{"compound": "In₂S₃", "space_group": "R3̄c, No. 167", "system": "Zn atom occupying an In lattice site, in the growth limit that most favours this defect", "method": "ML-r²SCAN with HSE06 band edges", "remark": "further charges may be stable", "formation energy (EF = Eg/2) [eV]": 1.4}
{"compound": "ordered Cd₀.₅Zn₀.₅Te", "space_group": "I4̄2d, No. 122", "system": "Al atom occupying a Zn lattice site, in the growth limit that most favours this defect", "method": "ML-r²SCAN+rVV10 with HSE06 band edges", "remark": "further charges may be stable", "formation energy (EF = Eg/2) [eV]": 0.0}
{"compound": "Ba₂ZnGe₂O₇", "space_group": "P4̄2₁m, No. 113", "system": "Mg atom occupying a Ge lattice site, in the growth limit that most favours this defect", "method": "ML-r²SCAN with HSE06 band edges", "remark": "further charges may be stable", "formation energy (EF = Eg/2) [eV]": 2.1}
{"compound": "ordered Ga₀.₂₅Al₁.₇₅O₃", "space_group": "R3̄, No. 148", "system": "Sb atom occupying an O lattice site, in the growth limit that most favours this defect", "method": "ML-r²SCAN with HSE06 band edges", "remark": "further charges may be stable", "formation energy (EF = Eg/2) [eV]": 7.6}
{"compound": "GaN", "space_group": "P6₃mc, No. 186", "system": "H interstitial", "method": "an ML model of the study of a defect (r²SCAN, against HSE06's band edges)", "remark": "further charges may be stable", "formation energy of the defect with the Fermi level at mid-gap, under growth conditions that favour it [eV]": 2.0}
{"compound": "Hg₂CdTe₂Se", "space_group": "Cmc2₁, No. 36", "system": "H interstitial", "method": "an ML model of the study of a defect (r²SCAN+rVV10, against HSE06's band edges)", "remark": "further charges may be stable", "formation energy of the defect with the Fermi level at mid-gap, under growth conditions that favour it [eV]": 1.1}
{"compound": "ordered In₀.₂₅Al₀.₇₅P", "space_group": "P4̄3m, No. 215", "system": "Mg atom occupying an Al lattice site", "method": "an ML model of the study of a defect (r²SCAN, against HSE06's band edges)", "remark": "further charges may be stable", "formation energy of the defect with the Fermi level at mid-gap, under growth conditions that favour it [eV]": 0.5}
{"compound": "ordered Mg₀.₂₅Hg₀.₇₅Se", "space_group": "P4̄3m, No. 215", "system": "Na interstitial", "method": "an ML model of the study of a defect (r²SCAN+rVV10, against HSE06's band edges)", "remark": "further charges may be stable", "formation energy of the defect with the Fermi level at mid-gap, under growth conditions that favour it [eV]": 0.0}
{"compound": "Mg₃TeO₆", "space_group": "R3̄, No. 148", "system": "Mg interstitial, in the growth limit that most favours this defect", "method": "ML-r²SCAN with HSE06 band edges", "remark": "further charges may be stable", "formation energy (EF = Eg/2) [eV]": 2.6}
{"compound": "MgSiAsP", "space_group": "Cc", "system": "Nb on Si's site, in the growth that favours it most", "method": "ML-r²SCAN with HSE06 band edges", "remark": "further charges may be stable", "formation energy (EF = Eg/2) [eV]": 2.5}
{"compound": "CsGaTeS", "space_group": "C2/c", "system": "Ga vacancy, in the growth that favours it most", "method": "ML-r²SCAN with HSE06 band edges", "remark": "further charges may be stable", "formation energy (EF = Eg/2) [eV]": 1.6}
{"compound": "BaTiSi₂O₇", "space_group": "P4bm, No. 100", "system": "Ti vacancy, in the growth limit that most favours this defect", "method": "ML-r²SCAN with HSE06 band edges", "remark": "further charges may be stable", "formation energy (EF = Eg/2) [eV]": 5.2}
{"compound": "Sr₄GeTe₂", "space_group": "I4̄2d, No. 122", "system": "O atom occupying a Te lattice site, in the growth limit that most favours this defect", "method": "ML-r²SCAN with HSE06 band edges", "remark": "further charges may be stable", "formation energy (EF = Eg/2) [eV]": 1.7}
{"compound": "CaZn7Se8", "space_group": "F-43m", "system": "Se vacancy, in the growth that favours it most", "method": "ML-r²SCAN with HSE06 band edges", "remark": "further charges may be stable", "formation energy (EF = Eg/2) [eV]": 1.5}
{"compound": "Ag₂CdSiSe₃S", "space_group": "Cm, No. 8", "system": "N atom occupying a Se lattice site, in the growth limit that most favours this defect", "method": "ML-r²SCAN+rVV10 with HSE06 band edges", "remark": "further charges may be stable", "formation energy (EF = Eg/2) [eV]": 2.7}
{"compound": "YCuOSe", "space_group": "P4/nmm, No. 129", "system": "Ni interstitial, in the growth limit that most favours this defect", "method": "ML-r²SCAN with HSE06 band edges", "remark": "further charges may be stable", "formation energy (EF = Eg/2) [eV]": 2.2}
{"compound": "Bi₇Ta₃O₁₈", "space_group": "P1, No. 1", "system": "W atom occupying a Ta lattice site, in the growth limit that most favours this defect", "method": "ML-r²SCAN with HSE06 band edges", "remark": "further charges may be stable", "formation energy (EF = Eg/2) [eV]": 0.3}
{"compound": "AsS", "space_group": "Pbcn, No. 60", "system": "F atom occupying a S lattice site, in the growth limit that most favours this defect", "method": "ML-r²SCAN+rVV10 with HSE06 band edges", "remark": "further charges may be stable", "formation energy (EF = Eg/2) [eV]": 0.8}
{"compound": "Y₂Te₂Se", "space_group": "R3̄m, No. 166", "system": "Se interstitial, in the growth limit that most favours this defect", "method": "ML-r²SCAN+rVV10 with HSE06 band edges", "remark": "further charges may be stable", "formation energy (EF = Eg/2) [eV]": 1.8}
{"compound": "BeIn4As4S", "space_group": "R3m", "system": "In vacancy, in the growth that favours it most", "method": "ML-r²SCAN+rVV10 with HSE06 band edges", "remark": "further charges may be stable", "formation energy (EF = Eg/2) [eV]": 2.1}
{"compound": "AgLi₂PSe₄", "space_group": "I4̄2m, No. 121", "system": "Ag vacancy, in the growth limit that most favours this defect", "method": "ML-r²SCAN with HSE06 band edges", "remark": "further charges may be stable", "formation energy (EF = Eg/2) [eV]": -0.1}
{"compound": "Zn₂BeO₃", "space_group": "Imm2, No. 44", "system": "Li atom occupying a Zn lattice site, in the growth limit that most favours this defect", "method": "ML-r²SCAN with HSE06 band edges", "remark": "further charges may be stable", "formation energy (EF = Eg/2) [eV]": 0.3}
{"compound": "GaAl₂N₃", "space_group": "Cm, No. 8", "system": "H interstitial, in the growth limit that most favours this defect", "method": "ML-r²SCAN with HSE06 band edges", "remark": "further charges may be stable", "formation energy (EF = Eg/2) [eV]": 2.1}
{"compound": "Y₃AlO₆", "space_group": "Cmc2₁, No. 36", "system": "Zr atom occupying an Y lattice site, in the growth limit that most favours this defect", "method": "ML-r²SCAN with HSE06 band edges", "remark": "further charges may be stable", "formation energy (EF = Eg/2) [eV]": -0.7}